Machine-learning estimates, not calculations

With estimated DFT-HSE06, we obtain for a vacancy of Ga next to interstitial vanadium (V, which isn't a vacancy) in beta-Ga2O3 (C2/m) a binding energy (positive if they attract) (v_Ga(-1) + vanadium_i(+3) → v_Ga–vanadium_i(+2)) of 4.22 eV.

Calculations on Co migration by the interstitial mechanism in ZrO2 (P21/c) (monoclinic, charge +2) with ML-HSE06 yield a migration barrier of 3.15 eV.

With ML-HSE06, we obtain for a K_i interstitial beside the O vacancy in α-quartz SiO2 (P3221) a binding energy (positive if they attract) (v_O(0) + K_i(-1) → v_O–K_i(-1)) of 0.87 eV.

With ML-HSE06, we obtain for H substituting for C beside Ge in place of one Si atom in 4H-SiC a binding energy for E_F pinned at the conduction band's bottom of 0.38 eV.